Estimated by a model fitted to DFT

formula & functional & work of interfacial separation [J m-2] \\
\hline
TaIr$_{3}$(110) on top of CoAl(100) & ML-r2SCAN+rVV10 & 6.45 \\